# A fitted model's guesses for known or invented materials (not calculations)

Calculations on a stack of two Ta2S3 monolayers with ML-r2SCAN+rVV10 (remark: this method failed a lab check) yield a work of separation W_sep of 0.368 J m-2.
Calculations on bilayer LuOI with ML-r2SCAN+rVV10 (remark: this method failed a lab check) yield a work of separation W_sep of 0.265 J m-2.